Task: estimate the ML-r2SCAN result for tetragonal RuRh₂ [P4₂/mnm].
Answer: formation energy 0.05 eV/atom

Task: estimate the ML-r2SCAN result for the (0001) surface of Ti2NiB3 [R-3m].
Answer: adsorption energy of N by r2SCAN -0.19 eV

Task: estimate the ML-HSE06+SOC result for the AlAs₀.₃₁₂₅Sb₀.₆₈₇₅–Al₀.₅₆₂₅Ga₀.₄₃₇₅Sb heterointerface, (110) orientation, at the in-plane lattice constant of AlSb (remark: this method failed a lab check).
Answer: hole barrier from the first layer into the second -0.27 eV

Task: estimate the ML-HSE06 result for amorphous Si46La31Co23 oxide (remark: a learned potential made the glass).
Answer: predicted gap with tail states 4.86 eV

Q: What does ML-r2SCAN give for Au dissolved in Al at 700 K?
A: The free energy of segregation to grain boundaries is -0.44 eV.

Task: estimate the ML-r²SCAN+rVV10 result for rhombohedral CaP₂H₂₀C₁₄O₁₂ [R3m].
Answer: hole mass 6.5 m_e

Task: estimate the ML-r2SCAN result for the (130) surface of La3Ni3Al [Cmcm].
Answer: surface energy 0.96 J/m2

Task: estimate the ML-HSE06+SOC result for the ZnS₀.₆₂₅Te₀.₃₇₅–Si₀.₇₁₈₇₅Ge₀.₁₅₆₂₅Sn₀.₁₂₅ heterointerface, (001) orientation, at the in-plane lattice constant of Ru₀.₂₅Ge₀.₇₅ (remark: this method failed a lab check).
Answer: electron barrier from the first layer into the second -0.40 eV

Task: estimate the ML-HSE06 result for the N_Sb defect in monoclinic InSbO₄ (indium antimonate) [P2₁/c] (remark: further charges may be stable).
Answer: transition level above valence band (+1/0) 0.88 eV

Task: estimate the ML-r2SCAN result for tetragonal SmNiB₃C [I4̄2m].
Answer: formation energy -0.50 eV/atom

Task: estimate the ML-r2SCAN result for Zr2Rh5Ga [Pbam].
Answer: shear modulus 95 GPa

Task: estimate the ML-r²SCAN+rVV10 with HSE06 band edges result for monolayer ZrSe₃/NbS₂ (remark: this method failed a lab check).
Answer: electron barrier 1.13 eV

Task: estimate the ML-r2SCAN result for Sc12Hf12Ta8C31 [Pm-3m].
Answer: predicted band gap 0.00 eV

Task: estimate the ML-r2SCAN result for a-Si₀.₇₂Y₀.₂₈O₁.₈₆ (remark: a learned potential made the glass).
Answer: predicted gap with tail states 4.74 eV

Q: What does ML-HSE06 give for cubic LiSr₄In₃N₆ [Im3̄m]?
A: The electronic permittivity is 6.31.

Q: What does ML-r²SCAN+rVV10 with HSE06 band edges give for Cmcm YSi(111) on P-421m BaTe3(100) (remark: this method failed a lab check)?
A: The electron barrier is 0.65 eV.